Estimates, from a fitted model

# ML-estimated Young's modulus [GPa]; ML-estimated polycrystalline bulk modulus [gigapascals]; ML-estimated highest phonon frequency [cm-1]
Fe$_2$Ge$_2$La$_{0.5}$Ba$_{0.5}$, 120, 86, 280
Ti$_6$Al$_{0.6}$PPt$_{0.4}$C$_4$, 310, 193, 660
tetragonal Eu$_2$Ge$_2$O$_7$ [P4$_1$, no. 76], 140, 119, 840
hexagonal In$_{0.49}$B$_{0.51}$N [P6$_3$mc, no. 186], 260, 197, 1200
Ta$_{0.41}$Mo$_{0.59}$S$_2$, 90, 58, 430
ScZr$_3$As$_{0.41}$Sb$_{1.59}$, 140, 101, 270
B$_2$N$_3$Ni$_2$Sr$_3$, 120, 91, 1400
Hf0.4Zr0.6C0.94, 410, 228, 570
Al$_2$NbO$_8$Ta, 240, 189, 940
SrAl$_{0.88}$Ga$_{0.12}$Ge, 80, 49.8, 370
Se$_{0.885}$Fe$_{0.0784}$Mn$_{0.0336}$O$_{0.0018}$, 28, 20.2, 320
SmFe6.1Ga5.9, 170, 122, 320
Cr6Br, 160, 111, 310
Mg$_3$Pb$_2$S$_5$, 80, 57, 330
Ni$_{3.04}$Al$_{0.8624}$Ge$_{0.0176}$Ta$_{0.08}$, 220, 183, 340
O$_7$Pt$_2$Sm$_2$, 220, 209, 670
IrP, 240, 238, 480
Hf$_{0.94}$N$_{0.06}$C$_{0.967}$, 460, 252, 550
hexagonal Ti$_{2.82}$Hf$_{0.18}$Al$_{1.1}$C$_{1.8}$ [P6$_3$/mmc, no. 194], 290, 156, 660
Ti0.49W0.51C, 519, 332, 720
B$_2$Er$_2$La$_2$O$_{21}$Si$_6$, 160, 144, 1200
Ti$_{0.36}$Ta$_{0.4214}$Nb$_{0.0086}$V$_{0.21}$C, 503, 283, 730
tetragonal LiBi$_{0.2}$Y$_{0.8}$F$_4$ [I4$_1$/a, no. 88], 90, 75, 490
monoclinic CCo$_2$Lu$_2$Si$_2$ [C2/m, no. 12], 210, 153, 670